# Output of a DFT surrogate for materials that may not exist (not first-principles results)

## Cl7Cs2Ge2Rb (C2/m)
ML-HSE results
predicted band-gap energy: 2.37 eV

## gallium vanadate (C2/m)
ML-HSE results
predicted band-gap energy: 3.79 eV

## BaMoO6Pd (P312)
ML-HSE results
predicted band-gap energy: 2.73 eV

## NiInF6 (R-3)
ML-HSE results
predicted band-gap energy: 3.15 eV

## BIn32O72Sc15 (P3)
ML-HSE results
predicted band-gap energy: 3.87 eV

## F24Sn2TaV3 (P-3m1)
ML-HSE results
predicted band-gap energy: 2.92 eV

## Ag6F12Pt (R-3)
ML-HSE results
predicted band-gap energy: 0.00 eV

## erbium pyrogermanate (P41212)
ML-HSE results
remark: 4f levels left out
predicted band-gap energy: 5.77 eV

## Ac2O7SbSc (Imma)
ML-HSE results
predicted band-gap energy: 4.49 eV

## Gd3In5O12 (P-3m1)
ML-HSE results
predicted band-gap energy: 2.97 eV

## CoGaMnV (F-43m)
ML-HSE06+D3 results
predicted band-gap energy: 0.00 eV

## LiAcWO5 (C2/c)
ML-HSE results
predicted band-gap energy: 4.39 eV

## Cd2GaRhSb2 (P-4m2)
ML-HSE results
predicted band-gap energy: 0.00 eV

## BaCuIr2 (P-3)
ML-HSE results
predicted band-gap energy: 0.00 eV

## KO6SbTe (P-6c2)
ML-HSE results
predicted band-gap energy: 4.63 eV

## O12Os2P3 (P21/c)
ML-HSE results
predicted band-gap energy: 1.16 eV